Q: What does ML-r²SCAN+U give for a (10-1) slab of KYF3 (C2/m)?
A: The estimated Eg,surf is 1.05 eV.